Estimated by a model fitted to DFT

Formula  Symmetry  Case  Theory  Remark  Result
monoclinic HfO<sub>2</sub>  P2<sub>1</sub>/c  C<sub>Hf</sub>-Si<sub>Hf</sub> pair  surrogate HSE06  shallow levels aren't counted  transition level ε(+1/0) measured from the VBM 0.96 eV
cubic MgO  Fm-3m  Sr<sub>Mg</sub>-N<sub>i</sub> pair  ML-HSE06  shallow levels aren't counted  transition level ε(+2/+1) measured from the VBM 1.03 eV
4H-SiC  -  P<sub>C</sub>-V<sub>C</sub> pair  ML-HSE06  shallow levels aren't counted  transition level ε(0/-1) measured from the VBM 2.23 eV
α-quartz SiO2  P3221  Ca on Si's site next to Sn on Si's site  ML-estimated HSE06  shallow levels aren't counted  transition level ε(+1/0) measured from the VBM 0.91 eV
zinc-blende BN  -  O<sub>N</sub>-Fe<sub>i</sub> pair  ML-predicted HSE06  shallow levels aren't counted  transition level ε(+2/+1) measured from the VBM 2.59 eV
bixbyite In<sub>2</sub>O<sub>3</sub>  -  Mo<sub>In</sub>-V<sub>O</sub> pair  surrogate HSE06  shallow levels aren't counted  transition level ε(+4/+3) measured from the VBM 1.62 eV
wurtzite AlN  P6<sub>3</sub>mc  Sn<sub>Al</sub>-Y<sub>Al</sub> pair  ML-predicted HSE06  shallow levels aren't counted  transition level ε(+1/-1) measured from the VBM 4.37 eV
cubic diamond (C)  -  Fe<sub>C</sub>-N<sub>C</sub> pair  ML-HSE06  shallow levels aren't counted  transition level ε(0/-1) measured from the VBM 3.9 eV